Crystal, Method, Remark, Energy of formation from the elements [eV per atom]
non-crystalline Zr₀.₆₂Bi₀.₃₄Ge₀.₀₄O₁.₈₃, ML-r2SCAN+rVV10, a learned potential made the glass, -2.9
amorphous Ga3Ge5Te92, ML-r2SCAN+rVV10, a learned potential made the glass, 0.1
non-crystalline La₀.₃₁Hf₀.₃₁Zr₀.₁₉Si₀.₁₉O₁.₈₄₅, ML-r2SCAN+rVV10, a learned potential made the glass, -3.6
non-crystalline Ti₀.₀₆Te₀.₅₇Se₀.₃₇, ML-r2SCAN+rVV10, a learned potential made the glass, 0.0
non-crystalline La₀.₅₅N₀.₄₅, ML-r2SCAN meta-GGA, a learned potential made the glass, -1.4
non-crystalline Zn₀.₇₂Hf₀.₂₃In₀.₀₅O₁.₂₅₅, ML-r2SCAN+rVV10, a learned potential made the glass, -2.2
non-crystalline In₀.₃₉Ti₀.₃₄Bi₀.₂₇O₁.₆₇, ML-r2SCAN+rVV10, a learned potential made the glass, -2.3
"non-crystalline Si-H-N (20 at.% H and 15 at.% N, balance Si, density 2.561 g/cm³)", ML-r2SCAN+rVV10, a learned potential made the glass, 0.0